Estimates for ideal, clean interfaces

ML-estimated r²SCAN+rVV10 predicts that a hexagonal close-packed lutetium(101̄1)/hexagonal nickel arsenide (101̄1) junction has a work of separation of 3.87 J m⁻².
ML-estimated r²SCAN+rVV10 gives Pnma Ir3Si4(100) on P63/mmc Sr(10-10) a work of separation of 2.46 J m⁻².